Neither calculated nor measured, every value below is a machine-learned model's estimate of what the named method would find. Some random noise has been added.

When a complex of an indium-on-aluminum substitution and tantalum at an interstitial site in wurtzite AlN is treated with surrogate HSE06, the binding energy Eb (neutral defects, energy cost of separating the pair) is 1.07 eV.
The short answer is that the surrogate r2SCAN+rVV10 relaxed separation work for the platinum (001)-on-wolframite-structured indium tantalate (010) interface carrying hydrogen impurities at 6.0e14 cm⁻² (remark: this method failed a lab check: a work of adhesion's change between two substrates) is 1.1 J/m².
This section concerns an extra nickel atom between lattice sites located at the silicon (001)/lithium (bcc) boundary (remark: an idealized interface), whose bulk-to-interface transfer energy (dopant energy at the best interface site minus that in the semiconductor) in surrogate r2SCAN is -1.58 eV.
For the O_N–N_i center in beta-silicon nitride, the binding energy of the complex for neutral defects (> 0 is attractive) at the surrogate HSE06 level of theory is 3.4 eV.
Surrogate r2SCAN puts the segregation energy (energy change on moving the dopant from inside the semiconductor to its most stable interface site) for an extra zirconium atom between lattice sites located at the silicon (001)/magnesium (hcp) boundary (remark: an idealized interface) at -1.29 eV.
The surrogate r2SCAN result for the segregation energy (final minus initial energy as the dopant leaves the semiconductor interior for the best interface site) of the dinickel boride/silicon (111) heterointerface hosting substitutional nitrogen (remark: an idealized interface) is -1.9 eV.
With exchange and correlation described by surrogate r2SCAN, the bulk-to-interface segregation energy for one nitrogen atom in an interstitial position at the interface between Ho2Si2O7 and silicon (001) (remark: an idealized interface; a learned potential made the glass) is about -0.2 eV.
[surrogate r2SCAN+rVV10] The interfacial work of separation (both surfaces relaxed, impurity retained by the one that binds it more strongly) for the gold (111)/zircon-structured yttrium orthovanadate (100) interface with sulfur at 1 monolayer coverage (remark: this method failed a lab check: a work of adhesion's change between two substrates) is about 0.39 J/m².
Method: surrogate r2SCAN; property: relaxed work of adhesion; structure: an overlayer of sodium (110) on Ti-ended Mn5Si3-structured pentatitanium trisilicide (10-11) with a sheet density of 9.8e14 carbon atoms per cm² at the buried interface (remark: not checked against measurements); value: 1.3 J/m².
For a vacancy of Ge next to Cr on Ge's site in diamond-cubic Ge (Fd-3m), the surrogate HSE06 pairing energy for neutral pair from neutral constituents (energy released on pairing) is 1.2 eV.
Question: For the H_i-Pt_W associate in 2H-tungsten diselenide, what is the association energy for neutral pair from neutral constituents (> 0 is attractive) in surrogate HSE06? Answer: about 1.29 eV.
Density functional theory with surrogate HSE06 puts the pair binding energy (energy cost of separating the pair) for neutral defects for a defect pair of Cu-site C and an interstitial Zn atom (C_Cu–Zn_i) in cuprite red copper oxide at about 1.64 eV.
Turning to bismuth on the Si sublattice where titanium meets SiGe (110) (remark: an idealized interface), the surrogate r2SCAN interface segregation energy amounts to -1.4 eV.
